Within ML-r²SCAN, CNb6W2Zn9 (Ama2, #40) is found to have an electrical resistivity at 300 K of 72 micro-ohm cm. Ni3SnTi2 (I41/amd, #141) was studied in ML-r²SCAN, where its electrical resistivity at 300 K equals 86 micro-ohm cm. Within ML-r²SCAN, Ti3MoN5 (Cmcm) is found to have an electrical resistivity at 300 K of 88 micro-ohm cm. Ir3Si (Pnma, #62) was studied in ML-r²SCAN, where its electrical resistivity at 300 K equals 85 micro-ohm cm. Within ML-r²SCAN, Mn6NiPt (P4/mmm) is found to have an electrical resistivity at 300 K of 22.6 micro-ohm cm. Within ML-r²SCAN, AlNaPt2 (P4/mmm, #123) is found to have an electrical resistivity at 300 K of 5.7 micro-ohm cm. Within ML-PBEsol, Co2PtSc (Pm, #6) is found to have an electrical resistivity at 300 K of 26.2 micro-ohm cm. Within ML-r²SCAN, Ag3W (P63/mmc, #194) is found to have an electrical resistivity at 300 K of 12.7 micro-ohm cm. Ge4Hf3Rh4 (Immm, #71) was studied in ML-r²SCAN, where its electrical resistivity at 300 K equals 73 micro-ohm cm. FeNi2Pt2 (Cmmm, #65) was studied in ML-r²SCAN, where its electrical resistivity at 300 K equals 4.51 micro-ohm cm. Within ML-PBEsol+SOC, Al5CaRh (P4/mmm, #123) is found to have an electrical resistivity at 300 K of 13.9 micro-ohm cm. Within ML-PBEsol, Ag5Ba2Zn3 (P-4m2, #115) is found to have an electrical resistivity at 300 K of 34.1 micro-ohm cm. Within ML-r²SCAN, C5HfZr4 (Pmna, #53) is found to have an electrical resistivity at 300 K of 17.9 micro-ohm cm. PdSb2Sc (Cmcm, #63) was studied in ML-PBEsol+SOC, where its electrical resistivity at 300 K equals 42.6 micro-ohm cm. Within ML-PBEsol, Al3AuCu (Cmcm, #63) is found to have an electrical resistivity at 300 K of 9.1 micro-ohm cm. Within ML-r²SCAN, Cu4Hf3Ni3 (P63mc, #186) is found to have an electrical resistivity at 300 K of 59 micro-ohm cm. Within ML-r²SCAN, B4Rh4Sr (P42/n, #86) is found to have an electrical resistivity at 300 K of 66 micro-ohm cm. Al8NiZr2 (P4/mmm, #123) was studied in ML-r²SCAN, where its electrical resistivity at 300 K equals 14.7 micro-ohm cm. Within ML-r²SCAN, Au4GaIr2 (I4/mmm, #139) is found to have an electrical resistivity at 300 K of 12.0 micro-ohm cm. Within ML-PBEsol, NiSr2 (Pnnm, #58) is found to have an electrical resistivity at 300 K of 28.9 micro-ohm cm. Ga2Ge3Hf6Pt3Ru6 (Pmmm, #47) was studied in ML-r²SCAN, where its electrical resistivity at 300 K equals 31.2 micro-ohm cm. Within ML-r²SCAN, Hf2AgBi5As4Se5 (I4/mmm) is found to have an electrical resistivity at 300 K of 52 micro-ohm cm. Within ML-r²SCAN, Al3Ga2Fe12Sn (P2/m) is found to have an electrical resistivity at 300 K of 33.8 micro-ohm cm. Within ML-r²SCAN, CrN3Ni3 (P-1, #2) is found to have an electrical resistivity at 300 K of 63 micro-ohm cm.